A fitted model's guesses for known or invented materials:

[ML-r²SCAN] Zn3Ta2O8 (space group C2/c): hole mass = 4.3 m_e